Estimates for ideal, clean interfaces

film of Bi (0001) on TiSi-terminated Mn5Si3-structured Ti5Si3 (0001); ML-estimated r2SCAN+rVV10 (remark: this method has passed no lab check, and failed one on pairs that react); work of separation 1.22 J m-2
Ru5Si3 (010)/Ti2AlC (0001) stack; ML-estimated r2SCAN+rVV10; work of separation 5.07 J m-2
AuSn (10-10)/CaCd2As2 (10-11) stack; ML-estimated r2SCAN+rVV10 (remark: this method failed a lab check: work of separation); work of separation 0.8 J m-2
Pm-3m ZrRu(111) on Fm-3m ZrC(100); ML-estimated r2SCAN+rVV10; work of separation 3.05 J m-2